A fitted model's guesses for materials that may not exist (not first-principles results)

ML-r2SCAN+rVV10 run on bilayer of SiP (remark: this method failed a lab check) finished: work of separation = 0.255 J/m²
ML-r²SCAN run on potassium electro-sodalite (Al₃K₄O₁₂Si₃) finished: formation energy = -2.89 eV/atom
ML-GGA-PBEsol run on GeIr (space group Pnma, no. 62) finished: shear modulus = 70 GPa
ML-r²SCAN run on Co₈Ru₁₂Sb₁₀Zr₅ (space group Immm, no. 71) finished: bulk modulus = 184 GPa
ML-r²SCAN run on Ag2Zn2W2O7 (space group Ama2) finished: static dielectric constant = 16.0
ML-r2SCAN+rVV10 run on hexagonal GaN (112̄0) covered by ZnTe (110) (remark: this method failed a lab check) finished: work of separation = 0.64 J/m²
ML-r²SCAN run on PdRe23N48 (space group Pnna) finished: estimated band gap = 0.00 eV
ML-r2SCAN+rVV10 run on BiScZr (space group I4/mmm, no. 139) finished: formation energy = -0.59 eV/atom
ML-r2SCAN+rVV10 run on SrGa2S2Se2 (space group Cccm) (remark: without LO-TO splitting) finished: highest zone-center phonon frequency = 375 cm-1
ML-r²SCAN run on Cr2Ir16Ru (space group P-3m1) finished: shear modulus = 231 GPa
ML-r2SCAN+rVV10 run on melt-quenched amorphous Ge₄₁In₃₀Te₂₉ (remark: a learned potential made the glass) finished: formation energy = -0.04 eV/atom
ML-HSE06 run on CsHoHf3Ge2Te10 (space group P-1), Hf vacancy (remark: further charges may be stable; 4f levels left out) finished: transition level above valence band (0/-1) = 0.37 eV
ML-r2SCAN+rVV10 run on Fd-3m SrPd2(100) on Fm-3m Co2FeGa(110) (remark: this method failed a lab check) finished: work of separation = 2.66 J/m²
ML-r²SCAN run on Ag₂In₁₀Y (space group Fmmm, no. 69) finished: plasma frequency = 5.15 eV
ML-r²SCAN run on Ba₅Bi₃F (space group Pm, no. 6) finished: static dielectric constant = 21.7
ML-r²SCAN run on Al₃Cu₂Ga₃S₉Te (space group P1, no. 1), (110) face finished: surface energy = 0.56 J/m2